Machine-learning estimates, not calculations

formula, method, remark, work of separation [J/m²]
hexagonal Dy (0001) grown on rhombohedral Sb (0001), ML-estimated r²SCAN+rVV10, -, 1.52
cubic AlAs (110) grown on antifluorite K2Te (110), ML-estimated r²SCAN+rVV10, -, 0.6
hexagonal Re (0001) grown on bcc Ta (110), ML-estimated r²SCAN+rVV10, -, 5.6
bcc Na (100) grown on fcc Cu (100), ML-estimated r²SCAN+rVV10, -, 1.16
orthorhombic CoB (210) grown on tetragonal HfSiS (001), ML-estimated r²SCAN+rVV10, -, 0.99
tetragonal CuAlS2 (110) grown on cubic KCl (100), ML-estimated r²SCAN+rVV10, -, 0.37
fcc Pt (111) grown on cubic Cs2SnCl6 (100), ML-estimated r²SCAN+rVV10, this method failed a lab check: work of separation, 0.34
tetragonal ZrO2 (100) grown on cubic PbSe (110), ML-estimated r²SCAN+rVV10, -, 0.72
cubic Si (111) grown on orthorhombic InI (001), ML-estimated r²SCAN+rVV10, -, 1.12
pyrite-type PdSb2 (100) grown on rock-salt NiO (100), ML-estimated r²SCAN+rVV10, this method failed a lab check: work of separation, 0.93
Fm-3m Rh2P(111) on I-42d ZnCN2(110), ML-estimated r²SCAN+rVV10, this method failed a lab check: work of separation, 0.88
hexagonal Sc5Si3 (0001) grown on hexagonal Pt2Si3 (0001), ML-estimated r²SCAN+rVV10, -, 3.18
fcc Rh (111) grown on trigonal CdAs2O6 (10-11), ML-estimated r²SCAN+rVV10, this method failed a lab check: work of separation, 1.57
fcc Pd (100) grown on rhombohedral RbHoS2 (0001), ML-estimated r²SCAN+rVV10, this method failed a lab check: work of separation, 0.44
P63/mmc Ti(10-10) on C2/m TaAs2(20-1), ML-estimated r²SCAN+rVV10, -, 3.8
hexagonal Mg (10-11) grown on cubic YZn (100), ML-estimated r²SCAN+rVV10, -, 1.93
Ir (111)/Ti-terminated Ti2AlC (0001) interface, ML-estimated r²SCAN+rVV10, "this method has passed no lab check, and failed one on pairs that react", 6.23
Pnma Cr3C(011) on P4/nmm AcOCl(001), ML-estimated r²SCAN+rVV10, this method failed a lab check: work of separation, 1.07
orthorhombic LaFeO3 (100) grown on cubic ScF3 (110), ML-estimated r²SCAN+rVV10, -, 1.77
delafossite PtCoO2 (0001) grown on tetragonal WSi2 (101), ML-estimated r²SCAN+rVV10, -, 5.82
trigonal NiTe2 (0001) grown on rhombohedral BiI3 (0001), ML-estimated r²SCAN+rVV10, this method failed a lab check: work of separation, 0.25
orthorhombic TlAgTe (001) grown on cubic SrCl2 (111), ML-estimated r²SCAN+rVV10, -, 0.22
Pnma Pt2Ge3(100) on P4/nmm TaMoN(001), ML-estimated r²SCAN+rVV10, -, 1.98
Ni (111)/WSi2 (101) interface, ML-estimated r²SCAN+rVV10, "this method has passed no lab check, and failed one on pairs that react", 4.46
cubic ThN (100) grown on chalcopyrite MgGeP2 (100), ML-estimated r²SCAN+rVV10, this method failed a lab check: work of separation, 1.83
orthorhombic Mo2C (010) grown on cubic HoTl (111), ML-estimated r²SCAN+rVV10, -, 3.45
Fm-3m Au(110) on P42/mnm MoO2(001), ML-estimated r²SCAN+rVV10, -, 1.46
orthorhombic PdSi (101) grown on orthorhombic PdSe2 (001), ML-estimated r²SCAN+rVV10, this method failed a lab check: work of separation, 0.91
orthorhombic AuSn4 (010) grown on monoclinic Ga2Se3 (010), ML-estimated r²SCAN+rVV10, this method failed a lab check: work of separation, 0.56
cubic DyH2 (111) grown on trigonal ZrTe2 (0001), ML-estimated r²SCAN+rVV10, -, 0.89
hexagonal Pd2Si (11-21) grown on cubic GaSb (110), ML-estimated r²SCAN+rVV10, this method failed a lab check: work of separation, 1.32
rock-salt ThSe (100) grown on orthorhombic PdP2O6 (010), ML-estimated r²SCAN+rVV10, this method failed a lab check: work of separation, 1.56